Estimates, from a fitted model

For each compound: ML-estimated average atomic volume [Å³]; ML-estimated hardness [HV]; ML-estimated characteristic Debye temperature [K]
Yb0.25Er0.75PH5CO7 10.4 326 372
Tm3Y29Si4B10 24 402 297
B4HgSe2H10 12.4 138 191
HgC5PH3I2Cl2 20 160 142
RuSiO4 10.4 1699 597
strontium zinc oxide (Sr2ZnO3) 15.0 543 405
NdSGe 22 404 315
PrMn2Ni4 intermetallic (No. 139) 14.7 469 312
Y2Al9Ni3 intermetallic (No. 63) 16.4 829 526
NbCdCu4 intermetallic (No. 136) 13.9 456 335
Cs3V5W4H8Rh24 13.3 568 279
Sb0.85B0.15AsSe4 27 81 159
InSi3N (No. 221) 16.6 878 395
strontium calcium ruthenium oxide (Sr0.42Ca0.58RuO3) 11.7 1147 451
K2Be2H4Cl7N 19.5 75 236
Sr3BiPO3 22 385 260
H2C3SeN 12.9 176 220
H5PdI4SeO3F3 18.6 123 150
CsMnAsO4 17.7 289 275
H5IBrN3C4 14.0 121 194
scandium iron fluoride (Sc2FeF9) 14.9 328 448
Tl2Cd0.99Zn0.01As4S8 25 62 176
CsYbP4H2O13 14.2 571 334
Cr18S16Bi3As 17.2 367 281